Surrogate-model predictions

| compound | theory | remark | work of separation [J/m2] |
|---|---|---|---|
| film of Ag (001) on ilmenite-structured MgTiO3 (10−14) | surrogate r2SCAN+rVV10 | this method failed a lab check: a work of adhesion's change between two substrates | 0.73 |